We used a machine-learned model to estimate what the named method would give for every value below; these are not calculations or measurements. Some random noise has been added.

Method: ML-estimated r²SCAN; property: relaxed work of separation; structure: the interface between Fe(110) and RuSi(110) (caesium chloride type) containing Cr at 1/4 monolayer coverage (remark: not checked against measurements); value: 4.3 J m⁻².
Result for the interface between Co(0001) and TiC(110) (rock salt type) containing S at an areal density of 7.6 nm^-2 (remark: not checked against measurements), ML-estimated r²SCAN level, relaxed separation work (lower of the values for leaving the impurity on the film or on the substrate): 2.27 J m⁻².
The table lists the ML-estimated r2SCAN+rVV10 relaxed work of separation (impurity left on the energetically preferred surface) for a layer of Nb(110) on a substrate of HfN(110) (rock salt type) with a sheet density of 2.3e14 Cl atoms per cm² sandwiched between them (remark: this method has passed no lab check, and failed one on pairs that react) as about 2.0 J m⁻².
Here the interfacial work of separation for Ag(001)/Ti-terminated Ti5Si3(0001) (Mn5Si3 type) with H at 6.3 atoms per nm² between film and substrate (remark: not checked against measurements) is given by ML-estimated r²SCAN as 1.5 J m⁻².
Based on ML-estimated r2SCAN+rVV10, the relaxed work of adhesion for the interface between Rh(111) and TiO2(110) (rutile structure) containing an amount of S equivalent to 0.50 ML (remark: this method failed a lab check: a work of adhesion's change between two substrates) is estimated at 0.28 J m⁻².
System: an interface holding 1.3e15 H atoms per square centimetre between In(101) and Si2N2O(010) (sinoite type) (remark: this method failed its lab check); functional: ML-estimated r2SCAN+rVV10; interfacial work of separation: 0.34 J m⁻².
Estimated relaxed film-substrate work of separation for the Al(111)/AlN(10-10) (wurtzite type) stack with N impurities at 8.1e14 cm⁻² between the layers (remark: not checked against measurements) (ML-estimated r²SCAN): 2.5 J m⁻².
The ML-estimated r2SCAN+rVV10 result for the interfacial work of separation (both surfaces relaxed, impurity retained by the one that binds it more strongly) of a film of CuZn(110) on CoSi(110) (FeSi type) with 9.2 O atoms per square nanometre at the interface (remark: this method has passed no lab check, and failed one on pairs that react) is 1.6 J m⁻².
For the interface between Mo(110) and Si-terminated CoSi(111) (FeSi type) containing a sheet density of 8.0e14 Zr atoms per cm² (remark: this method has passed no lab check, and failed one on pairs that react), we find the ML-estimated r2SCAN+rVV10 work of separation (relaxed separated slabs minus the joined interface, per unit area, with the impurity on its preferred side) to be 4.64 J m⁻².
Within ML-estimated r²SCAN, the work of separation after relaxation for Ir(111)/YF3(111) (β-YF3 type) with B impurities at 5.0e14 cm⁻² between film and substrate (remark: not checked against measurements) comes to 0.5 J m⁻².
The film-substrate work of separation (including relaxation, with the impurity remaining on the surface where it is more stable) for Ir(111) on ZnTiO3(0001) (ilmenite type) with Ti at 7.9 atoms per nm² between them (remark: not checked against measurements), according to ML-estimated r²SCAN, is about 3.3 J m⁻².
Property: relaxed film-substrate work of separation; system: a layer of Nb(110) on a substrate of ZrO2(101) (tetragonal zirconia structure) with F at 4.4 atoms per nm² sandwiched between them (remark: not checked against measurements); ML-estimated r²SCAN value: 1.20 J m⁻².
For an interface holding O at 0.17 monolayer coverage between Ru(0001) and TiO2(110) (rutile structure) (remark: this method failed a lab check: a work of adhesion's change between two substrates), ML-estimated r2SCAN+rVV10 gives the interfacial work of separation (both surfaces relaxed, impurity retained by the one that binds it more strongly) as 1.68 J m⁻².
Modelling the Sn(100)/ZrN(001) (rock salt type) interface after the addition of 7.6e14 atoms/cm² of N (remark: not checked against measurements) with ML-estimated r²SCAN, one finds that the impurity-modified work of separation is 1.4 J m⁻².
Checked the ML-estimated r²SCAN relaxed adhesion energy (work per area to split the interface, minimized over which surface keeps the impurity) for Pt(111) deposited over 7.9 atoms/nm² of H on CeO2(111) (fluorite type) (remark: not checked against measurements) and got 0.5 J m⁻².
When the Ta(110)/MgO(110) (rock salt type) interface after the addition of H impurities at 1.0e15 cm⁻² (remark: not checked against measurements) is treated with ML-estimated r²SCAN, the relaxed interfacial work of separation is 1.1 J m⁻².
We consider a film of Ni(111) on RuO2(110) (rutile type) with an amount of Mn equivalent to 0.60 ML at the interface (remark: not checked against measurements), for which the ML-estimated r²SCAN impurity-modified work of separation is 3.8 J m⁻².
